Rough figures, taken from calculations and perturbed at random

With approximate HSE06, we obtain for the Nb-S pair (Nb_Hf–S_O) in baddeleyite-type hafnium(IV) oxide (remark: a level of Nb_Hf–S_O may be missing) an association energy for Nb_Hf^+ + S_O^4+ ⇌ (Nb_Hf–S_O)^5+ (isolated defects minus complex) of -1 eV.